Estimates, from a fitted model

Example 2.3. MgSeO4 has an ML-estimated formation enthalpy of -1.69 eV atom⁻¹.
Example 2.3. LiGa2 (P-3m1, trigonal) has an ML-estimated formation enthalpy of -0.20 eV atom⁻¹.
Example 2.3. S5P2 has an ML-estimated formation enthalpy of -0.41 eV atom⁻¹.
Example 2.3. Eu2PbO4 has an ML-estimated formation enthalpy of -2.74 eV atom⁻¹.
Example 2.3. ScCuFe has an ML-estimated formation enthalpy of -0.22 eV atom⁻¹.
Example 2.3. Na2NdScF8 has an ML-estimated formation enthalpy of -3.93 eV atom⁻¹.
Example 2.3. Rb3Dy2Cl5O11 has an ML-estimated formation enthalpy of -1.20 eV atom⁻¹.
Example 2.3. RbH6AgSO7 has an ML-estimated formation enthalpy of -1.22 eV atom⁻¹.